Rough figures, taken from calculations and perturbed at random

[approximate HSE] β-Ga2O3 [C2/m], N on O's site next to Zn on Ga's site: transition level below conduction band (-1/-2) = 0.75 eV
[approximate HSE] HfO2 [#29], nearest-neighbor Sr_{Hf}–Ta_{Hf} pair (remark: some electrons of Sr_Hf–Ta_Hf(-5) may be the host's own; Sr_Hf–Ta_Hf(-5) may not be converged; some electrons of Sr_Hf–Ta_Hf(-6) may be the host's own; Sr_Hf–Ta_Hf(-6) may not be converged): transition level below conduction band (-5/-6) = 0.18 eV
[approximate HSE] α-Al2O3, nearest-neighbor La_{Al}–Zn_{Al} pair (remark: La_Al–Zn_Al(+3) may not be converged; the host may rearrange around La_Al–Zn_Al(+2); the host may rearrange around La_Al–Zn_Al(+3)): transition level below conduction band (+3/+2) = 8.04 eV
[approximate HSE] alpha-quartz SiO2 [P3221], C on Si's site next to a vacancy of Si (remark: the host may rearrange around C_Si–v_Si(-1); C_Si–v_Si(-2) has rearranged away from the named sites; the host may rearrange around C_Si–v_Si(-2); C_Si–v_Si(-2) may not be converged; C_Si–v_Si can rearrange into a lower defect): transition level below conduction band (-1/-2) = 3.15 eV